Formula	Symmetry	Case	Functional	Energy of hydrogen adsorption with the Heyd–Scuseria–Ernzerhof (HSE06) functional [eV]
PdSi	P63/mmc	(10-10) surface	an ML model of the study of adsorption in HSE06 (starting from r²SCAN's structures)	-0.57